A machine-learned model estimated all of the following values to approximate the stated functional; they are not calculations or measurements. Some random noise has been added.

The estimated HSE06 data give the binding energy (separated minus paired, all defects neutral) for an extra Mn atom between lattice sites and Hf substituting for Ge on neighbouring sites in SiGe, ordered as zinc blende (the real alloy is random) as 1.9 eV.
This section concerns the defect in germanium made by adding a single Nb interstitial to the vacancy-dopant cluster Si3V (remark: all defects neutral), whose interstitial-to-cluster binding energy in estimated HSE06 is about 3.6 eV.
The estimated HSE06 functional places the neutral-pair binding energy for the nearest-neighbour pair of the Ta_Ge substitutional defect and an interstitial Co atom in SiGe (F-43m) at 1.2 eV.
We report the estimated HSE06 interstitial-to-cluster binding energy for one Cl atom in an interstitial position trapped by the dopant-decorated vacancy Se3V in Ge (remark: all defects neutral) as about 2.9 eV.
For a system consisting of B occupying one Ge site and an interstitial Ta atom side by side in Ge (Fd-3m), the estimated HSE06 pair stabilization energy (energy saved by combining two neutral defects into a neutral complex) is about 1.5 eV.
Q: What is the estimated HSE06 capture energy (drop in energy on adding one neutral interstitial to the neutral cluster) for interstitial Ru added to a vacancy whose nearest neighbours include three Ga in Ge (Fd-3m)? A: 3.28 eV.
According to estimated HSE06, the neutral-pair binding energy (positive when the pair is more stable than its separate neutral parts) for a complex of one Fe atom in an interstitial position and Re on the Ge sublattice at nearest-neighbour separation in SiGe (F-43m) equals about 2.4 eV.
In this work, the neutral binding energy (referenced to the two isolated neutral defects, positive if pairing is favoured) for the Sb-on-Si substitution with one vanadium atom in place of a host Si atom as its nearest neighbour in SiGe, ordered as zinc blende (the real alloy is random) at the estimated HSE06 level is 0.63 eV.
For Fe substituting for Ge as a nearest neighbour of substitutional Br on the Si site in SiGe, the estimated HSE06 neutral binding energy (referenced to the two isolated neutral defects, positive if pairing is favoured) is about 1.8 eV.
